Surrogate-model predictions

When a film of Be(10-11) [P63/mmc] on Ti3AlN(100) [Pm-3m] is calculated with ML-r²SCAN+rVV10, the W_sep is 2.9 J m-2.
When a film of AuSn4(001) [Ccce] on NiPS3(001) [C2/m] is calculated with ML-r²SCAN+rVV10 (remark: this method failed a lab check: work of separation), the W_sep is 0.46 J m-2.
When Ce(111) on top of LaAlO3(11−20) is calculated with ML-r²SCAN+rVV10 (remark: this method failed a lab check: a work of adhesion's change between two substrates), the W_sep is 1.85 J m-2.
When a film of TiSi2(010) [Cmcm] on NbAu2(11-20) [P6/mmm] is calculated with ML-r²SCAN+rVV10, the W_sep is 3.68 J m-2.
We ran ML-r²SCAN+rVV10 on a film of InP(110) [F-43m] on BeSe(110) [F-43m] and found that its W_sep is 0.29 J m-2.
We ran ML-r²SCAN+rVV10 on a film of W(110) [Im-3m] on Zr2InN(0001) [P63/mmc] and found that its W_sep is 5.09 J m-2.
When Im-3m Nb(110) on Fm-3m Ag(110) is calculated with ML-r²SCAN+rVV10, the W_sep is 2.86 J m-2.
When a film of IrGe4(0001) [P3121] on Ti2O(01-11) [P-3m1] is calculated with ML-r²SCAN+rVV10, the W_sep is 3.21 J m-2.
We ran ML-r²SCAN+rVV10 on Pa-3 PdAs2(100) on P63/mmc V2AlC(0001) and found that its W_sep is 3.58 J m-2.
When a film of ZnCl2(110) [Pna21] on As2Te3(100) [C2/m] is calculated with ML-r²SCAN+rVV10, the W_sep is 0.32 J m-2.
We ran ML-r²SCAN+rVV10 on a film of CoGa(111) [Pm-3m] on AuSn(10-10) [P63/mmc] and found that its W_sep is 2.65 J m-2.
We ran ML-r²SCAN+rVV10 on a film of LaTaO4(100) [P21/c] on Y2O3(110) [Ia-3] and found that its W_sep is 2.43 J m-2.